## a-Si22Ge13Te45Se20
ML-r2SCAN+D3 results
remark: a learned potential made the glass
formation energy: -0.07 eV/atom

## NiLi2Si (P42/mmc, tetragonal), (201) slab
ML-r2SCAN results
surface energy: 0.92 J/m²

## Pbcn Mo2C(101) on P43212 ZnP2(001)
ML-r2SCAN+rVV10 with HSE06 band edges results
remark: this method failed a lab check
electron barrier: 0.89 eV

## amorphous Co69Zr13B18
ML-r2SCAN results
remark: a learned potential made the glass
formation energy: -0.07 eV/atom

## Hf (P63/mmc, hexagonal), dilute-limit Au incorporation
ML-r2SCAN results
heat of solution from its element: -0.46 eV

## cubic BaSe(100)/hexagonal BN(0001) junction
ML-r2SCAN+rVV10 results
remark: this method failed a lab check
work of separation: 0.33 J/m²

## trigonal Ag2BaS2(0001)/orthorhombic Cs2S(001) heterojunction
ML-r2SCAN+rVV10 with HSE06 band edges results
valence offset (film less substrate): -0.36 eV

## NiGeSe3 bilayer
ML-r2SCAN+rVV10 results
remark: this method failed a lab check
work of separation: 0.296 J/m²